# ML estimates for materials that may not exist (not calculations)

ML-r2SCAN+rVV10 predicts that Mg5Sc5Ag5Se9S6 in P-4m2 has an effective mass (holes) of 0.73 m_0.

ML-r2SCAN+rVV10 predicts that RbTlMnCl4 in P2_1/m, monoclinic has an effective mass (holes) of 3.7 m_0.

ML-r2SCAN predicts that BiZrO4 in P-1 has an effective mass (holes) of 3.16 m_0.

ML-r2SCAN+U predicts that Ni2FeO2(AcO3) in Pbam, orthorhombic has an effective mass (holes) of 1.57 m_0.

ML-r2SCAN+rVV10 predicts that AlSbBi in Pm has an effective mass (holes) of 0.36 m_0.

ML-r2SCAN predicts that Li7SbO6 in R3, rhombohedral has an effective mass (holes) of 4.3 m_0.

ML-r2SCAN gives RbCuHfSe2S in Cmcm, orthorhombic an effective mass (holes) of 0.54 m_0.

ML-r2SCAN+U predicts that MnSi(BO3)2 in I4/m has an effective mass (holes) of 11.2 m_0.

ML-r2SCAN+rVV10 gives CsK6Rb2P6Au9 in Pc, monoclinic an effective mass (holes) of 1.64 m_0.

ML-HSE06 with spin-orbit coupling where it matters, averaged at 300 K, over all directions predicts that ordered Ga2Se0.4S2.6 in R-3c, rhombohedral has a HSE06 mean hole effective mass mh* of 1.82 m_0.

ML-r2SCAN gives In2Cu2AsPO10 in P2_1, monoclinic an effective mass (holes) of 12.1 m_0.

ML-r2SCAN+rVV10 gives V6ZnCd2Ga3Bi3S21 in P2_1/m, monoclinic an effective mass (holes) of 6.3 m_0.

ML-r2SCAN+rVV10 predicts that C10H12Th4LaS in P-1, triclinic has an effective mass (holes) of 2.16 m_0.

ML-r2SCAN predicts that La3N4H3 in P2, monoclinic has an effective mass (holes) of 1.51 m_0.

ML-r2SCAN+U predicts that LiCa3FeO6 in R-3c, rhombohedral has an effective mass (holes) of 3.5 m_0.

ML-r2SCAN gives Li2MgBr4 in Cmmm, orthorhombic an effective mass (holes) of 1.81 m_0.

ML-r2SCAN+rVV10 gives C2H10Ga2Ge4Br2O12 in P-1 an effective mass (holes) of 7.6 m_0.

ML-r2SCAN predicts that La3InV4O16 in P-1 has an effective mass (holes) of 6.8 m_0.

ML-r2SCAN+rVV10 gives C15H11ClO4 in P-1 an effective mass (holes) of 9.2 m_0.

ML-r2SCAN gives K2Be(SeO4)2·2H2O in P2_1/c, monoclinic an effective mass (holes) of 16.4 m_0.

ML-r2SCAN+U gives Nd14O20Se in P-3 an effective mass (holes) of 6.4 m_0.

ML-r2SCAN predicts that Ca6B3Si8N18 in P1, triclinic has an effective mass (holes) of 4.4 m_0.

ML-r2SCAN+rVV10 gives ordered ZnSe0.8S0.2 in R3m, rhombohedral an effective mass (holes) of 0.77 m_0.

ML-r2SCAN+rVV10 predicts that Ca18Mg12Sb10P5N5 in C2/c, monoclinic has an effective mass (holes) of 0.59 m_0.

ML-r2SCAN+rVV10 predicts that YScAt2Br4 in P-6m2, hexagonal has an effective mass (holes) of 1.03 m_0.

ML-r2SCAN gives NaSrCa2ScF10 in C2/c, monoclinic an effective mass (holes) of 14.6 m_0.

ML-r2SCAN predicts that K2ZrMo3O12 in C2/c, monoclinic has an effective mass (holes) of 8.5 m_0.

ML-r2SCAN predicts that SrCaSi2B2S7 in P2_1/m, monoclinic has an effective mass (holes) of 1.48 m_0.

ML-r2SCAN+rVV10 predicts that HgSCl in C2/m, monoclinic has an effective mass (holes) of 1.14 m_0.

ML-r2SCAN gives Nd2Te3O12 in C2/c an effective mass (holes) of 6.5 m_0.

ML-r2SCAN gives MgBe2Te3 in Cmc21 an effective mass (holes) of 0.63 m_0.

ML-r2SCAN+rVV10 gives Ag2ZnZrTeS3 in Cm, monoclinic an effective mass (holes) of 0.62 m_0.